These calculated values have been blurred a little, so none is exact

Compound  Space group  Case  Functional  Result
β-Ga2O3  -  nearest-neighbor pair of a Sn_Ga substitution and substitutional Be on the Ga sublattice  approximate HSE06  binding energy, neutral complex from neutral partners 3.01 eV
corundum (Al2O3)  -  Ga on Al's site next to Ti on Al's site  approximate HSE06  -1/-3 level below the conduction band minimum -0.1 eV
monoclinic HfO2  -  Lu on Hf's site next to a vacancy of O  approximate HSE06  transition level above valence band (0/-1) 4.32 eV
wurtzite GaN  P63mc  nearest-neighbour pair of a single Li atom replacing Ga and a single Mg atom replacing Ga  approximate HSE06  binding energy (positive if they attract) (Li_Ga(0) + Mg_Ga(-1) → Li_Ga–Mg_Ga(-1)) 0.22 eV
crystalline InGaZnO4, with Ga and Zn ordered in rows  -  O_i-O_i pair  approximate HSE06  distance of the +2/0 level below the conduction band 2.01 eV